Rough figures, taken from calculations and perturbed at random

crystal, symmetry, case, method, remark, charge-state transition level (0/-) referenced to the VBM [eV]
monoclinic hafnium(IV) oxide, P2_1/c, pair made of La incorporated on the Hf sublattice and Sr incorporated on the Hf sublattice, approximate HSE06, the host may rearrange around La_Hf–Sr_Hf(0); the host may rearrange around La_Hf–Sr_Hf(-1), 0.58